ML-r2SCAN+rVV10 predicts that amorphous Si$_{0.62}$Sc$_{0.24}$B$_{0.14}$O$_{1.81}$ (remark: a learned potential made the glass) has a dens. of 2.53 g/cm3. ML-r2SCAN+rVV10 with HSE06 band edges predicts that delafossite PtCoO$_2$(0001) on rhombohedral Bi$_2$Te$_3$(0001) (remark: this method failed a lab check) has an electron Schottky barrier of -0.66 eV. ML-r2SCAN predicts that the Nb$_4$Ga$_3$Ni$_4$Ge(001) surface [No. 38] has a surface energy per unit area of 2.29 J/m². ML-r2SCAN+rVV10 gives amorphous Hf$_{11}$Sb$_{11}$Te$_{78}$ (remark: a learned potential made the glass) a dens. of 6.06 g/cm3. ML-r2SCAN predicts that Al$_3$Ga$_3$Cu$_2$Au$_{24}$ [No. 55] has a formation energy per atom of -0.13 eV atom⁻¹. ML-r2SCAN+rVV10 gives the trigonal Ag$_2$F(01$\bar{1}$1)/cubic CdS(110) interface, lattice match 2 (remark: this method failed a lab check) a work of interfacial separation of 0.93 J/m². ML-r2SCAN gives Sr and Ge on each other's sites in Sr2Co3Ag2Ge2 [Fm-3m] (charge: 0) a swap energy ΔE$_{swap}$ for two nearby atoms of 2.65 eV. ML-r2SCAN+rVV10 with HSE06 band edges predicts that Se on Cl's site in Cd2AsCl2 [P21/c] (remark: further charges may be stable) has a (0/1-) CTL above the VBM of 0.06 eV. ML-r2SCAN with HSE06 band edges gives O$_\text{F}$ in potassium hexafluoroarsenate(V) [No. 166] (remark: further charges may be stable) a (1+/0) CTL above the VBM of 1.42 eV. ML-r2SCAN+rVV10 predicts that the Sr$_6$Y$_3$Pa$_3$As$_4$P$_8$(011) surface [No. 62] has a surface energy per unit area of 1.05 J/m². an ML model of a dielectric-dependent hybrid + SOC predicts that β-Al0.75Ga1.25O3/β-AlGaO3 on β-Sc0.25In1.75O3(−201) (remark: this method failed a lab check) has a barrier height for holes going from β-Al$_{0.75}$Ga$_{1.25}$O$_3$ to β-AlGaO$_3$ of 0.09 eV. ML-r2SCAN predicts that HgCd$_2$ZnTe$_4$ [No. 82] has an average lattice thermal conductivity κ$_L$ at 300 K without isotope scattering (Boltzmann transport equation, r2SCAN) of 1.66 W/m-K. ML-r2SCAN gives Pb$_3$Sn$_2$HfO$_9$ [No. 8] an elastic shear modulus of 67 GPa. ML-r2SCAN predicts that the (103) surface of La3Nb2N6 [I4/mmm] has an electron work function of 2.73 eV. ML-r2SCAN predicts that Mg$_3$ZnS$_4$ [No. 60] has an electronic contribution to the dielectric constant from r2SCAN of 4.29. ML-r2SCAN gives N and B on each other's sites in La$_3$BC$_2$N [No. 63] (charge: 0) a swap energy ΔE$_{swap}$ for two nearby atoms of 1.78 eV.